Surrogate-model predictions

Formula; Theory; Remark; W_sep [J/m^2]
film of Cu(100) on WC(11-20); surrogate r2SCAN+rVV10; -; 3.59
film of TaO2(100) on Ti3Al(0001); surrogate r2SCAN+rVV10; -; 3.33
P-3m1 Ta2C(0001) on Cmcm CaTi2O4(001); surrogate r2SCAN+rVV10; -; 2.64
film of CaTe(100) on MgSb2O6(100); surrogate r2SCAN+rVV10; -; 1.12
film of TiW(100) [bcc (100)] on Zn(0001); surrogate r2SCAN+rVV10; -; 3
Pm-3m YZn(111) on P41212 SiO2(101); surrogate r2SCAN+rVV10; this method failed a lab check: work of separation; 3.03
film of PaAs2(001) on NiS(10-11); surrogate r2SCAN+rVV10; -; 1.52
film of YMg(111) on CaCd2Sb2(0001); surrogate r2SCAN+rVV10; this method failed a lab check: work of separation; 2.17
film of Ni2In3(10-10) on tetragonal GeO2(101); surrogate r2SCAN+rVV10; this method failed a lab check: work of separation; 1.46
P63/mmc Zn(0001) on I-42m Cu2CdSnTe4(103); surrogate r2SCAN+rVV10; this method failed a lab check: work of separation; 0.59
film of TiAlN2(110) [rock salt (100)] on cubic La(100); surrogate r2SCAN+rVV10; -; 1.61
Ni(001) on a LaPO4(010) substrate; surrogate r2SCAN+rVV10; this method failed a lab check: a work of adhesion's change between two substrates; 0.81
film of tetragonal ZrO2(001) on CdUO4(010); surrogate r2SCAN+rVV10; -; 1.48
film of HfW2(100) on PtSb(10-10); surrogate r2SCAN+rVV10; -; 3.58
film of YB12(111) on ZrTe2(0001); surrogate r2SCAN+rVV10; -; 0.45
film of Hf2Te(001) on Cu3VS4(100); surrogate r2SCAN+rVV10; this method failed a lab check: work of separation; 1.13
R-3m RbHoO2(10-14) on R-3m RbDyO2(10-14); surrogate r2SCAN+rVV10; -; 1.55
film of CoPt(100) on WN(10-10); surrogate r2SCAN+rVV10; -; 2.8
film of SrSn(010) on ZnCN2(110); surrogate r2SCAN+rVV10; this method failed a lab check: work of separation; 0.83
I4/mcm Pt3Ge(101) on P-62m Pd2Si(0001); surrogate r2SCAN+rVV10; -; 3.18
film of Ge(111) on Ag3PSe4(010); surrogate r2SCAN+rVV10; -; 1.06
film of ZrSi2(010) on Ba2ZrS4(001); surrogate r2SCAN+rVV10; this method failed a lab check: work of separation; 1.41
P-62m TaN(11-20) on Pm-3m Sc3InN(100); surrogate r2SCAN+rVV10; -; 3.33
Cmcm ScSi(010) on Pbcn FeAl3Si2(001); surrogate r2SCAN+rVV10; -; 2.34